Machine-learned estimates follow: all values approximate what the named method would give, and none is a calculation or measurement. Some random noise has been added.

The predicted pairing energy (positive if bound) for neutral defects for a tantalum–vacancy defect pair (Ta_Si–V_Si) in zincblende SiGe (F-43m, No. 216, chemically ordered alloy), using surrogate DFT-HSE06, is 2.6 eV.
Going by surrogate DFT-HSE06, the trapping energy (energy released when the neutral cluster binds one more neutral interstitial) for the Cu interstitial trapped by the vacancy-dopant cluster Mg2V in diamond-cubic Ge (Fd-3m, No. 227) should be 1.7 eV.
The incremental binding energy (separate cluster and interstitial minus the combined complex, all neutral) obtained with surrogate DFT-HSE06 for N at an interstitial site added to a cluster of two Be substituted next to a vacancy in Si (elemental silicon) is about 4.2 eV.
In surrogate DFT-HSE06, the binding energy of the complex (positive means attraction) for neutral pair from neutral constituents associated with a complex of substitutional Na and substitutional Mo in elemental silicon-I is about 1.7 eV.
The surrogate DFT-HSE06 value of the interstitial binding energy (relative to the existing neutral cluster and a distant neutral interstitial, positive if bound) for the vanadium interstitial added to a vacant site bordered by four Bi in substitutional positions in diamond cubic Si (Fd-3m) is 0.6 eV.
The table lists the surrogate DFT-HSE06 binding energy (neutral defects, positive = bound) for the complex formed by the Au interstitial and the O interstitial in Si-I as 0.47 eV.
For the pair binding energy for neutral defects (energy released on pairing) of the Ba_Si–Cr_Si pair in zinc blende Si0.5Ge0.5 (F-43m, alloy with ordered site occupancy), surrogate DFT-HSE06 yields about 1.1 eV.
Question: For a single Nb interstitial trapped by a single TeV defect in diamond cubic silicon (remark: all defects neutral), what is the incremental interstitial binding energy in surrogate DFT-HSE06? Answer: 2.8 eV.
If surrogate DFT-HSE06 is used for selenium at a substitutional site next to hydrogen at a substitutional site in elemental silicon, the resulting pairing energy for neutral defects (energy cost of separating the pair) is about 3.1 eV.
The binding energy (positive if they attract) (between neutral defects) obtained with surrogate DFT-HSE06 for Sc_{Ge}–Nb_{Si} in zinc-blende SiGe (an ordered alloy) is 2.8 eV.
Based on surrogate DFT-HSE06, the overall cluster binding energy (all species neutral, positive when more stable than the fully separated parts) for a cluster of two Mg and one Bi substituted next to a vacancy in Si-I is estimated at 5.9 eV.
Based on surrogate DFT-HSE06, the interstitial trapping energy (energy before capture minus energy after, neutral charge states throughout) for interstitial Ru trapped by the vacancy-dopant cluster Be3V in silicon (Si) is estimated at 2.8 eV.
Q: What is the surrogate DFT-HSE06 binding energy of the complex (neutral defects, > 0 is attractive) for the Re–Sc complex (Re$_\text{Si}$–Sc$_\text{i}$) in zinc-blende SiGe (an ordered alloy)? A: 1.77 eV.
For an interstitial Hf atom held at a cluster of three N substituted next to a vacancy in Ge (remark: all defects neutral), the binding energy of the added interstitial expected from surrogate DFT-HSE06 is 4.7 eV.
The table lists the surrogate DFT-HSE06 E_bind (neutral defects, positive means attraction) for an In dopant on a Ge site adjacent to an O dopant on a Si site in zinc blende Si0.5Ge0.5 (an ordered alloy) as 1.9 eV.
If you need the binding energy (> 0 is attractive) for neutral defects for a Li–S defect pair (Li_i–S_i) in diamond-cubic Ge (Fd-3m), surrogate DFT-HSE06 gives 1.0 eV.
When B on Ge's site next to Cr on Ge's site in zinc-blende SiGe (F-43m, an ordered alloy) is treated with surrogate DFT-HSE06, the binding energy of the complex (positive = bound) for neutral defects is -0.1 eV.
The value we adopt for the surrogate DFT-HSE06 pairing energy (neutral pair from neutral constituents, positive means attraction) of the (Se_Si + Na_i) complex in zinc-blende Si0.5Ge0.5 (F-43m, No. 216, ordered alloy structure) is about 0.69 eV.
